Properties predicted by machine learning for possibly hypothetical materials:

ScThYS5 (Pnma, orthorhombic)
functional: ML-r²SCAN
shear modulus: 41.8 GPa

gadolinium copper oxide (Gd2CuO4) (P4/ncc, tetragonal)
functional: ML-r²SCAN+U+rVV10
shear modulus: 59 GPa

PtTi2Ni (Cmcm)
functional: ML-r²SCAN
shear modulus: 57 GPa

KNdW2O8 (C2/m)
functional: ML-r²SCAN
shear modulus: 45.9 GPa

PtCuCoGaHf2 (C2/m, monoclinic)
functional: ML-r²SCAN
shear modulus: 73 GPa

RhCuAl2 (P4/mmm)
functional: ML-GGA-PBEsol
shear modulus: 77 GPa

TlAl3Ca3As10 (P-43m, cubic)
functional: ML-r²SCAN+rVV10
shear modulus: 19.1 GPa

CuZn3S4 (P-4m2)
functional: ML-GGA-PBEsol
shear modulus: 25.9 GPa

Al9ScRb2C2S12 (P-4m2, tetragonal)
functional: ML-r²SCAN
shear modulus: 35.1 GPa

In2Sc2Ca2Sr (R-3m, rhombohedral)
functional: ML-r²SCAN
shear modulus: 22.9 GPa

Y8Zr2Be2B13 (C2)
functional: ML-r²SCAN
shear modulus: 90 GPa

Ir7Dy4Ge6 (Im-3m, cubic)
functional: ML-r²SCAN
shear modulus: 105 GPa

CdYCsTe3 (Cmcm, orthorhombic)
functional: ML-r²SCAN+rVV10
shear modulus: 14.0 GPa

Zn3Bi2S2 (I213)
functional: ML-r²SCAN
shear modulus: 11.6 GPa

Al4PtRh (P4/mmm, tetragonal)
functional: ML-r²SCAN
shear modulus: 46.5 GPa

Be4KAs2P (R-3m, rhombohedral)
functional: ML-r²SCAN+rVV10
shear modulus: 44.6 GPa

ZrTl3Ba2 (P3m1, trigonal)
functional: ML-r²SCAN
shear modulus: 17.2 GPa

CoYB2O6 (P-1, triclinic)
functional: ML-r²SCAN+U
shear modulus: 83 GPa

SbNbO5 (Pnma, orthorhombic)
functional: ML-r²SCAN
shear modulus: 62 GPa

Ta2BiS7 (C2/m, monoclinic)
functional: ML-r²SCAN+rVV10
shear modulus: 22.5 GPa

CuPd2KS4 (Cmcm, orthorhombic)
functional: ML-r²SCAN
shear modulus: 16.5 GPa

Ce2Y3O7 (C2/m, monoclinic)
functional: ML-r²SCAN
shear modulus: 71 GPa

SnCdAg2Te4 (Pc, monoclinic)
functional: ML-r²SCAN
shear modulus: 12.9 GPa

Cr2Mg8Lu6O19 (I4/mmm, tetragonal)
functional: ML-r²SCAN+U
shear modulus: 91 GPa

InSb4O4As3H2 (P21/c)
functional: ML-r²SCAN
shear modulus: 13.3 GPa

Cu4Ga2Ti5K2Sb3 (I-4m2, tetragonal)
functional: ML-r²SCAN
shear modulus: 29.4 GPa

Na3Pr2B3O9 (P2_1/c, monoclinic)
functional: ML-r²SCAN
shear modulus: 38.2 GPa

KNaSr2As2O8 (Pm)
functional: ML-r²SCAN+rVV10
shear modulus: 34.2 GPa

SnGa28NbMg21 (R3m, rhombohedral)
functional: ML-r²SCAN
shear modulus: 23.1 GPa

Mn24ZrGe7Te32F16 (Cm)
functional: ML-r²SCAN+U
shear modulus: 14.5 GPa

Cu24Pt7Ca (R-3m, rhombohedral)
functional: ML-r²SCAN
shear modulus: 53 GPa

In7HfNb7O28(CO4) (C2/c)
functional: ML-r²SCAN
shear modulus: 58 GPa